Values estimated by a neural network for known or invented materials (not calculations):

1. LuNbO₄ in C2/m, monoclinic: ML-r2SCAN meta-GGA effective mass of holes in the c direction 4 m0
2. Zr₂ZnP in Amm2, orthorhombic: ML-r2SCAN meta-GGA imaginary part of the dielectric constant due to interband transitions at 5 eV 10